compound, symmetry, system, functional, remark, result
TiPt3–Ga2AsP(110) interface, -, -, ML-r2SCAN with HSE06 band edges, this method failed a lab check, electron barrier 1.02 eV
GeO2 (germanium dioxide), No. 60, In substituting for Ge, ML-r2SCAN with HSE06 band edges, further charges may be stable, transition level above valence band (0/-1) 1.08 eV